Surrogate-model predictions

crystal	space group	system	method	result
InGaZnO4	P2/m	Hf at a site normally held by In directly beside Fe occupying one Ga site, an ordered alloy	surrogate HSE06	pair binding energy for a Fermi level at the conduction band's bottom 0.48 eV
wurtzite AlN	-	Se on the N sublattice next to one Fe atom in place of a host Al atom	estimated HSE06	binding energy associated with Fe_Al(0) + Se_N(+1) → Fe_Al–Se_N(+1) 0.35 eV
bulk 2H-WSe2	-	nearest-neighbour configuration of Ta at a site normally held by W and one Ni atom in place of a host W atom	surrogate HSE06	complex binding energy, Ni_W(-1) + Ta_W(-1) → Ni_W–Ta_W(-2) -0.42 eV
Hf0.5Zr0.5O2 in hafnia's polar orthorhombic form, with Hf and Zr in alternate (001) planes	-	one Ta atom in place of a host Hf atom next to substitutional Ta on the Hf site	ML-predicted HSE06	energy lowering upon pairing, Ta_Hf(-1) + Ta_Hf(0) → Ta_Hf–Ta_Hf(-1) 0.28 eV
BAs	-	interstitial Pd, q = +1, zinc-blende	ML-predicted r2SCAN	migration barrier 1.09 eV
wurtzite ZnO	-	Sn_Zn-Ti_Zn complex	ML-HSE06	energy gain upon Sn_Zn(+1) + Ti_Zn(+1) → Sn_Zn–Ti_Zn(+2) 0.05 eV
bixbyite Y2O3	-	substitutional Ti on the Y site as a nearest neighbour of the C interstitial	ML-HSE06	neutral-state association energy 1.52 eV
α-Al2O3	-	Li_Al-Mg_Al complex	estimated HSE06	binding energy for Li_Al(-1) + Mg_Al(-1) → Li_Al–Mg_Al(-2) -0.13 eV